# ML estimates for possibly hypothetical materials (not calculations)

We ran ML-r²SCAN on Ba3Co2Sn4Ru2 (space group P213) and found that its phonon contribution to the Helmholtz free energy (T = 100 K) is 14.2 meV atom⁻¹.
We ran ML-r²SCAN on ScCo2Pt (space group R-3m) and found that its interband part of Im ε(ω) at a photon energy of 0.5 eV is 59.
We ran ML-r²SCAN on IrP3O9 (space group P-1) (at 300 K) and found that its lattice thermal conductivity κl in the c direction is 5.8 W/mK.
When Cr2ScB2 (space group Immm) is calculated with ML-r²SCAN, the interband part of Im ε(ω) at a photon energy of 1.5 eV is 26.8.
We ran ML-r²SCAN on Sr3InGaSn2 (space group Imm2) and found that its 66 component of the elastic stiffness tensor in Voigt notation is 29.5 GPa.
We ran ML-r²SCAN on Tb2ZrAl2Ni9Ge2 (space group Cmmm) and found that its N(EF) is 0.598 per eV per atom.
When AuPd5 (space group C2/m) is calculated with ML-r²SCAN, the lowest principal unscreened plasma frequency is 5.23 eV.
When Ga2ScS3 (space group Immm) is calculated with ML-r²SCAN+rVV10, the 12 component of the elastic stiffness tensor in Voigt notation is 28 GPa.